Estimated by a model fitted to DFT

estimated r2SCAN+rVV10 gives Cmcm CsCuO(110) on Fm-3m HfO2(111) a work of separation W$_{sep}$ of 0.39 J/m2.

estimated r2SCAN+rVV10 predicts that a hexagonal MgTe(10-10)/scheelite CaWO$_{4}$(001) stack has a work of separation W$_{sep}$ of 0.45 J/m2.

estimated r2SCAN+rVV10 gives a cubic AlP(110)/cubic ZnSe(100) stack a work of separation W$_{sep}$ of 1.06 J/m2.

estimated r2SCAN+rVV10 predicts that P213 PtAl(111) on P63/mmc AuSn(0001) has a work of separation W$_{sep}$ of 2.51 J/m2.

estimated r2SCAN+rVV10 gives Pm-3m Ni3Si(110) on Fm-3m Cs2GeF6(110) (remark: this method failed a lab check: work of separation) a work of separation W$_{sep}$ of 0.57 J/m2.

estimated r2SCAN+rVV10 gives a hexagonal WC(10-11)/cubic AlP(110) stack (remark: this method failed a lab check: work of separation) a work of separation W$_{sep}$ of 2.4 J/m2.

estimated r2SCAN+rVV10 gives P63/mmc Ti(10-10) on Pm-3m FeRh(100) a work of separation W$_{sep}$ of 4.55 J/m2.

estimated r2SCAN+rVV10 gives matlockite-structured LaOBr(001) covered by Pb(111) (remark: this method failed a lab check: a work of adhesion's change between two substrates) a work of separation W$_{sep}$ of 0.29 J/m2.

estimated r2SCAN+rVV10 gives an AlB2-type ThNi$_{2}$(0001)/trigonal Co$_{2}$AlSi$_{2}$(0001) stack a work of separation W$_{sep}$ of 5.02 J/m2.

estimated r2SCAN+rVV10 gives R-3m Ti8C5(01-15) on P63/mmc Mg(10-10) a work of separation W$_{sep}$ of 2.49 J/m2.

estimated r2SCAN+rVV10 gives TaN(11−20) (ε-TaN type) covered by Sr(001) (remark: this method has passed no lab check, and failed one on pairs that react) a work of separation W$_{sep}$ of 1.9 J/m2.

estimated r2SCAN+rVV10 predicts that a bcc Na(100)/hexagonal Ta$_{4}$AlC$_{3}$(0001) stack has a work of separation W$_{sep}$ of 1.34 J/m2.

estimated r2SCAN+rVV10 predicts that a tetragonal Nb$_{5}$Si$_{3}$(110)/TaN(11-20) (P-6m2) stack has a work of separation W$_{sep}$ of 3.69 J/m2.

estimated r2SCAN+rVV10 gives a cubic HfRu(100)/orthorhombic NiSi(001) stack a work of separation W$_{sep}$ of 4.48 J/m2.

estimated r2SCAN+rVV10 gives a hexagonal Cd(10-10)/TaN(10-10) (P-6m2) stack a work of separation W$_{sep}$ of 1.02 J/m2.

estimated r2SCAN+rVV10 gives thortveitite-structured Sc$_{2}$Si$_{2}$O$_{7}$(110) covered by Cu(001) (remark: this method failed a lab check: a work of adhesion's change between two substrates) a work of separation W$_{sep}$ of 0.81 J/m2.

estimated r2SCAN+rVV10 gives a tetragonal Fe$_{2}$B(211)/tetragonal Sn(110) stack a work of separation W$_{sep}$ of 2.31 J/m2.

estimated r2SCAN+rVV10 gives an orthorhombic La$_{2}$TiO$_{5}$(001)/monoclinic PbTi$_{3}$O$_{7}$(100) stack a work of separation W$_{sep}$ of 2.1 J/m2.

estimated r2SCAN+rVV10 gives a β′-TaRu(110)/trirutile ZnSb$_{2}$O$_{6}$(100) stack (remark: this method failed a lab check: work of separation) a work of separation W$_{sep}$ of 3.96 J/m2.

estimated r2SCAN+rVV10 predicts that Fm-3m NbN(100) on F-43m BeS(100) (remark: this method failed a lab check: work of separation) has a work of separation W$_{sep}$ of 1.54 J/m2.

estimated r2SCAN+rVV10 gives a tetragonal Ba$_{2}$Nb$_{5}$O$_{9}$(001)/tetragonal MoO$_{2}$(100) stack a work of separation W$_{sep}$ of 1.95 J/m2.

estimated r2SCAN+rVV10 predicts that a tetragonal CoGa$_{3}$(001)/rhombohedral CuGaO$_{2}$(01-12) stack (remark: this method failed a lab check: work of separation) has a work of separation W$_{sep}$ of 1.38 J/m2.

estimated r2SCAN+rVV10 gives a tetragonal Ta$_{3}$B$_{2}$(100)/tetragonal Ti$_{5}$Se$_{4}$(110) stack a work of separation W$_{sep}$ of 1.91 J/m2.

estimated r2SCAN+rVV10 gives Fm-3m CdO(100) on Pbam Pb3O4(100) a work of separation W$_{sep}$ of 0.87 J/m2.